Task: estimate the ML-r2SCAN+rVV10 with HSE06 band edges result for CaO(100) (Fm-3m) contacted by PrMg2(100) (Fd-3m) (remark: this method failed a lab check; 4f levels left out).
Answer: Schottky barrier Φ_n 1.22 eV